# Approximate values from a learned model for known or invented materials

With ML-r2SCAN+rVV10, we obtain for the Co(0001)/Ta2C(01−12) interface (remark: this method failed a lab check) a work of separation W_sep of 3.92 J/m². Calculations on a neutral N vacancy in TiV2N (P4/nmm) (N-rich) with ML-LDA yield an energy of formation of 4.26 eV.